These calculated values have been blurred a little, so none is exact.

Applied to a Σ9(114) grain boundary in W with C in hole 1, approximate r2SCAN gives the energy of segregation per defect as about -2.90 eV.
System: a Σ5(310) grain boundary in Mo with O in hole 1; functional: approximate r2SCAN; energy of segregation per defect: about -1.68 eV.
The short answer is that the approximate r2SCAN (VASP, on a learned potential's structure, cutoff ev: 450, mesh ang: 32, semicore: True) energy of segregation per defect for the Mo Σ5(210) grain boundary with O at interstitial site 2 is -2.29 eV.
With the approximate r2SCAN (Ansatz, relaxing) functional, the energy of segregation per defect for the Ru (10-15) GB + C interstitial (site #2) works out to about -1.50 eV.
At the approximate LDA (VASP, on a learned potential's structure, mesh ang: 32) level, the energy of segregation per defect for a Σ13(510) grain boundary in Mo with S in hole 1 and O in hole 2 is -2.90 eV.
Estimated energy of segregation per defect for the Cu Σ5(210) GB with interstitial O (site 2) in a 2× supercell (approximate r2SCAN (Ansatz, on a learned potential's structure, mesh ang: 48)): about -1.2 eV.
